Estimated by a model fitted to DFT

Pd3S(110) with a TaNi3(010) overlayer; ML-r²SCAN+rVV10; interface separation energy: 4.4 J/m2
Cmcm TaB(010) on I-42d CuAlSe2(101); ML-r²SCAN+rVV10 (remark: this method failed a lab check: work of separation); interface separation energy: 2.62 J/m2
MoGe2(001) with a Co2Al9(101) overlayer; ML-r²SCAN+rVV10; interface separation energy: 3.62 J/m2
Ti2C(111) with a Ti2O(01-11) overlayer; ML-r²SCAN+rVV10; interface separation energy: 4.32 J/m2
ε-GaSe(0001) with a NdSb(100) overlayer; ML-r²SCAN+rVV10 (remark: this method failed a lab check: work of separation); interface separation energy: 0.3 J/m2
MgO(100) with an AlGaN2(110) [wurtzite (10-10)] overlayer; ML-r²SCAN+rVV10; interface separation energy: 1.06 J/m2
CaMg2As2(0001) with a TiRe(100) overlayer; ML-r²SCAN+rVV10 (remark: this method failed a lab check: work of separation); interface separation energy: 1.98 J/m2
Rh(100) with a TaN(10-11) [P-6m2] overlayer; ML-r²SCAN+rVV10; interface separation energy: 5.21 J/m2
Mo3B2(100) with a NdMg2(110) overlayer; ML-r²SCAN+rVV10; interface separation energy: 3.32 J/m2
ErMg(100) with a NdMg2(100) overlayer; ML-r²SCAN+rVV10; interface separation energy: 2 J/m2
Na(110) with a TaIr3(100) overlayer; ML-r²SCAN+rVV10; interface separation energy: 1.74 J/m2
KrF2(101) with a hexagonal Co(10-10) overlayer; ML-r²SCAN+rVV10 (remark: this method failed a lab check: work of separation); interface separation energy: 3.3 J/m2